Cu$_{24}$Al$_{7}$Sb [Pm-3m, cubic] | ML-r2SCAN | formation enthalpy -0.1 eV atom⁻¹
Fddd TiGe2(111) on C2/c CaAl4O7(110) | ML-r2SCAN+rVV10 with HSE06 band edges (remark: this method failed a lab check) | barrier height Φ$_{Bn}$ 2.3 eV
Ga$_{7}$FeO$_{12}$ [P-1, triclinic], neutral O vacancy, O-rich growth conditions | ML-r2SCAN | E$_{form}$ 4.3 eV
Zn2Sn [P63/mmc] | ML-BEEF-vdW | estimated electronic band gap 0.0 eV